Machine-learning estimates, not calculations

| formula | system | method | result |
|---|---|---|---|
| rock-salt MgO | interstitial Cu next to interstitial H | surrogate HSE06 | energy lowering upon pairing, Cu_i(+1) + H_i(-1) → Cu_i–H_i(0) 1.24 eV |
| wurtzite GaN | F on N's site next to Zr on Ga's site | ML-HSE06 | fixed-charge binding energy (q = +1) 0.56 eV |
| wurtzite ZnO | interstitial Co in the first coordination shell of a single Lu atom replacing Zn | surrogate HSE06 | fixed-charge binding energy (q = +2) -0.51 eV |
| monoclinic ZrO2 | F_O-Na_Zr complex | ML-predicted HSE06 | binding energy (attraction positive) for F_O(+1) + Na_Zr(-1) → F_O–Na_Zr(0) 0.87 eV |